All results below come from a machine-learned surrogate that estimates what the named method would give; none is a calculation or measurement. Some random noise has been added.

Estimated r2SCAN+rVV10 puts the relaxed work of separation (impurity left on the energetically preferred surface) for the indium (101)/Al-terminated vanadium aluminum carbide (0001) junction incorporating 4.6 atoms/nm² of B (remark: this method has passed no lab check, and failed one on pairs that react) at 1.30 J m⁻².
The estimated r2SCAN+rVV10 result for the relaxed work of separation (impurity left on the energetically preferred surface) of the CuAu (101)/sodium fluoride (001) junction incorporating 8.8 atoms of F per square nanometre (remark: this method failed a lab check: a work of adhesion's change between two substrates) is 0.5 J m⁻².
What does estimated r2SCAN+rVV10 give for the relaxed work of separation (cost per unit area of detaching the film, with the impurity on the more favourable face) of the chromium (110)-on-niobium monoboride (111) interface carrying H at a dose of 3.2e14 cm^-2 (remark: this method has passed no lab check, and failed one on pairs that react)? 4.0 J m⁻².
Note on the potassium (110)/N-terminated ditantalum nitride (0001) boundary decorated with Zr at an areal density of 11.6 nm^-2 (remark: not checked against measurements): work of separation with estimated DFT-r2SCAN is 0.5 J m⁻².
If you need the relaxed separation work (lower of the values for leaving the impurity on the film or on the substrate) for the magnesium (0001)/baddeleyite-structured hafnium oxide (-111) interface after the addition of O at an areal density of 9.2 nm^-2 (remark: this method failed a lab check: a work of adhesion's change between two substrates), estimated r2SCAN+rVV10 gives about 2.3 J m⁻².
For a film of hafnium (0001) on Mo-terminated trimolybdenum silicide (110) with Cl at 9.9 atoms per nm² at the interface (remark: this method has passed no lab check, and failed one on pairs that react), the estimated r2SCAN+rVV10 film-substrate work of separation (including relaxation, with the impurity remaining on the surface where it is more stable) is about 0.8 J m⁻².
What does estimated DFT-r2SCAN give for the work of separation (relaxed separated slabs minus the joined interface, per unit area, with the impurity on its preferred side) of nickel (111)/α-silicon nitride-structured silicon nitride (0001) with S at 1.9 atoms per nm² between film and substrate (remark: not checked against measurements)? 1.3 J m⁻².
Here the relaxed work of adhesion for the nickel monoaluminide (110)/hafnium nitride (001) boundary decorated with Cl at an areal density of 8.7 nm^-2 (remark: not checked against measurements) is given by estimated DFT-r2SCAN as 0.11 J m⁻².
